ML estimates for materials that may not exist

Compound & Space group & Theory & Lowest energy among non-FM spin configurations, referenced to FM [meV per magnetic atom] \\
\hline
Cu$_{4}$MnTe$_{4}$ & P-3m1, No. 164 & ML-r2SCAN meta-GGA & -4 \\
U$_{2}$Co$_{2}$Au$_{5}$Ge$_{4}$ & I4/mmm, No. 139 & ML-r2SCAN meta-GGA & -36 \\
Sr$_{4}$InGa$_{3}$Cu$_{4}$S$_{3}$O$_{9}$ & P-3, No. 147 & ML-r²SCAN+rVV10 & -14 \\
Ba2MnAs2 & Ibam & ML-r²SCAN+rVV10 & -181 \\